Calculated results with some random noise added

approximate HSE gives S on Si's site next to interstitial O in diamond cubic Si (Fd-3m) an E_bind for neutral defects (isolated defects minus complex) of 0.37 eV.

approximate HSE predicts that As on Si's site next to F on C's site in 4H-SiC (P63mc) has an E_bind for (As_{Si}-F_{C}) (q = 0) formed from As_{Si} (q = +1) + F_{C} (q = -1) (isolated defects minus complex) of 2.45 eV.

approximate HSE predicts that Zn on Ga's site next to interstitial H in CuAu-I ordered InGaAs2 (P-4m2) (an ordered alloy) has an E_bind for neutral defects (isolated defects minus complex) of 1.15 eV.

approximate HSE predicts that the H-H pair (H_{i}–H_{i}) in cubic cadmium telluride has an E_bind for EF = Ev + Eg/2 (isolated defects minus complex) of 1.54 eV.

approximate HSE predicts that Ca on Al's site next to Mg on Al's site in alpha-Al2O3 (R-3c) has an E_bind for (Ca_{Al}-Mg_{Al}) (q = -1) formed from Ca_{Al} (q = 0) + Mg_{Al} (q = -1) (isolated defects minus complex) of 0.35 eV.

approximate HSE gives the Sn-Sr pair (Sn_{Hf}–Sr_{Hf}) in m-hafnium dioxide (remark: the host may rearrange around Sn_Hf–Sr_Hf(+1); a lower state of Sn_Hf–Sr_Hf(+1) may be missing; the host may rearrange around Sr_Hf(+1)) an E_bind for (Sn_{Hf}-Sr_{Hf}) (q = +1) formed from Sn_{Hf} (q = 0) + Sr_{Hf} (q = +1) (isolated defects minus complex) of 0.48 eV.

approximate HSE predicts that the F-Zn pair (F_{N}–Zn_{Ga}) in wurtzite gallium(III) nitride has an E_bind for neutral defects (isolated defects minus complex) of 3.48 eV.

approximate HSE predicts that the La-vacancy pair (La_{Hf}–V_{O}) in monoclinic ordered Hf0.5Zr0.5O2 (Pc, monoclinic) (ordered alloy structure) has an E_bind for neutral defects (isolated defects minus complex) of 4.01 eV.

approximate HSE gives Na on Zn's site next to Si on Zn's site in wurtzite ZnO (P63mc) (remark: a level of Na_Zn may be missing) an E_bind for n-type limit, EF = Ec (isolated defects minus complex) of 0.94 eV.

approximate HSE predicts that the Ca-Zr pair (Ca_{Al}–Zr_{Al}) in wurtzite aluminum nitride has an E_bind for (Ca_{Al}-Zr_{Al}) (q = +2) formed from Ca_{Al} (q = +1) + Zr_{Al} (q = +1) (isolated defects minus complex) of -0.05 eV.

approximate HSE gives the Al-As pair (Al_{C}–As_{C}) in cubic carbon (Fd-3m, cubic) an E_bind for (Al_{C}-As_{C}) (q = 0) formed from Al_{C} (q = -1) + As_{C} (q = +1) (isolated defects minus complex) of -0.58 eV.

approximate HSE gives the F-Y pair (F_{O}–Y_{Zr}) in tetragonal zirconium orthosilicate (I4_1/amd, tetragonal) an E_bind for neutral defects (isolated defects minus complex) of 6.13 eV.

approximate HSE gives the N-Ta pair (N_{O}–Ta_{Zr}) in m-zirconium oxide an E_bind for neutral defects (isolated defects minus complex) of 3.15 eV.

approximate HSE gives the In-S pair (In_{Ge}–S_{Ge}) in diamond-cubic germanium (Fd-3m, cubic) an E_bind for neutral defects (isolated defects minus complex) of 1.32 eV.

approximate HSE predicts that the F-Sn pair (F_{O}–Sn_{Si}) in alpha-quartz silicon dioxide (P3_221, trigonal) (remark: the host may rearrange around F_O(0)) has an E_bind for (F_{O}-Sn_{Si}) (q = 0) formed from F_{O} (q = 0) + Sn_{Si} (q = 0) (isolated defects minus complex) of 2.15 eV.

approximate HSE predicts that the Mg-vacancy pair (Mg_{In}–V_{P}) in zinc blende indium(III) phosphide has an E_bind for (Mg_{In}-V_{P}) (q = +2) formed from Mg_{In} (q = -1) + V_{P} (q = +3) (isolated defects minus complex) of 0.7 eV.

approximate HSE predicts that the C-Cu pair (C_{As}–Cu_{Ga}) in zinc blende gallium(III) arsenide (F-43m, cubic) has an E_bind for (C_{As}-Cu_{Ga}) (q = -2) formed from C_{As} (q = -1) + Cu_{Ga} (q = -1) (isolated defects minus complex) of -0.69 eV.

approximate HSE predicts that the Al-Al pair (Al_{Zn}–Al_{Zn}) in sphalerite zinc telluride has an E_bind for n-type limit, EF = Ec (isolated defects minus complex) of 0.83 eV.

approximate HSE gives Si on Hf's site next to interstitial H in HfSiO4 (I41/amd) an E_bind for (Si_{Hf}-H_{i}) (q = -1) formed from Si_{Hf} (q = 0) + H_{i} (q = -1) (isolated defects minus complex) of 2.98 eV.

approximate HSE predicts that the La-H pair (La_{Sr}–H_{i}) in tetragonal strontium titanium oxide (remark: sensitive to the host's soft mode; the perfect host can distort, which the reference lacks) has an E_bind for (La_{Sr}-H_{i}) (q = +2) formed from La_{Sr} (q = +1) + H_{i} (q = +1) (isolated defects minus complex) of -0.17 eV.

approximate HSE gives the Ge-vacancy pair (Ge_{La}–V_{O}) in A-lanthanum(III) oxide an E_bind for n-type limit, EF = Ec (isolated defects minus complex) of 1.25 eV.

approximate HSE predicts that the Ti-vacancy pair (Ti_{Mg}–V_{O}) in B1 magnesia has an E_bind for (Ti_{Mg}-V_{O}) (q = -1) formed from Ti_{Mg} (q = 0) + V_{O} (q = 0) + e⁻ (isolated defects minus complex) of 0.6 eV.

approximate HSE predicts that the Hf-vacancy pair (Hf_{In}–V_{In}) in bixbyite indium sesquioxide has an E_bind for neutral defects (isolated defects minus complex) of 1.35 eV.

approximate HSE gives the Hf-Hf pair (Hf_{Si}–Hf_{Si}) in β-silicon nitride an E_bind for EF = Ev + Eg/2 (isolated defects minus complex) of 0.07 eV.